Rough figures, taken from calculations and perturbed at random

## monoclinic hafnium oxide (P21/c, No. 14), complex of a F-on-O substitution and H at an interstitial site
approximate DFT-HSE06 results
binding energy (positive if they attract) (F_O(-1) + H_i(-1) → F_O–H_i(-2)): 0.8 eV

## sapphire (alumina), complex of a Ti-on-Al substitution and H at an interstitial site
approximate DFT-HSE06 results
binding energy (positive if they attract) (between neutral defects): 1.69 eV